Rough figures, taken from calculations and perturbed at random

InGaAs2, Au interstitial in charge state +1, ordered zinc-blende; approximate HSE06; diffusion barrier (within the (0 0 1) plane): 0.34 eV
Y3Al5O12, Ag_int with charge +1, garnet; approximate r2SCAN; activation energy for migration (in all three dimensions): 1.29 eV
LaAlO3 (R-3c), Ag(i)(+1), rhombohedral; approximate HSE06; activation energy for migration (in all three dimensions): 1.15 eV
Al2O3, Sc_Al + V_Al complex, q = -3, corundum; approximate HSE06; activation energy for migration (in all three dimensions): 2.63 eV